Crystal & Space group & Theory & Electron density-of-states effective mass [mₑ] \\
\hline
BaSrCa$_2$As$_2$H$_2$ & C2/m & ML-r²SCAN & 1.3 \\
Fr$_2$CsTlCl$_6$ (francium cesium thallium chloride) & Fm$\bar{3}$m & ML-r2SCAN+rVV10 & 0.8 \\
CaNi$_3$V$_4$O$_{12}$ (calcium nickel vanadium oxide) & P$\bar{1}$ & ML-r2SCAN+U & 4 \\
Zn$_2$HfO$_4$ (zinc hafnium oxide) & P4$_1$22 & ML-r²SCAN & 0.4 \\
Na$_2$TiSi$_6$O$_{15}$ & C2 & ML-r²SCAN & 24 \\
Ba$_2$SrFe$_2$TiO$_8$ & P4/mmm & ML-r2SCAN+U & 2.6 \\
SrAgScTe2O & Cmcm & ML-r2SCAN+rVV10 & 1.2 \\
Rb$_3$Li$_2$Cd$_3$AgCl$_{12}$ & I$\bar{4}$c2 & ML-r2SCAN+U+rVV10 & 0.4 \\
FeCu2Te3RhSe & Pnma & ML-r²SCAN & 2.6 \\
LaFI$_2$ & Pc & ML-r2SCAN+rVV10 & 8 \\
ZnGeWO$_6$ & P$\bar{3}$1c & ML-r²SCAN & 1.4 \\
Ba2OSe & Cmc21 & ML-r2SCAN+rVV10 & 0.5 \\
Zn$_3$V$_4$(PO$_4$)$_6$ & P$\bar{1}$ & ML-r2SCAN+U & 15 \\
K$_2$Ga$_3$Sb$_3$ (potassium gallium antimonide) & Pnma & ML-r2SCAN+rVV10 & 0.5 \\
NaTlCaO$_3$ (sodium thallium calcium oxide) & P2$_1$/m & ML-r²SCAN & 0.4 \\
SnAl$_4$Se$_7$ (tin aluminum selenide) & Pc & ML-r2SCAN+rVV10 & 1.2 \\